Machine-learning estimates, not calculations

We ran ML-predicted HSE06 hybrid DFT on the Sn-vacancy pair (SnHf–VO) in Hf1 O2 in No. 29 and found that its complex binding energy for $\mathrm{Sn_{Hf}}^{0}$ + $\mathrm{V_{O}}^{0}$ → ($\mathrm{Sn_{Hf}}$-$\mathrm{V_{O}}$)$^{0}$ (energy released on pairing) is 1.54 eV.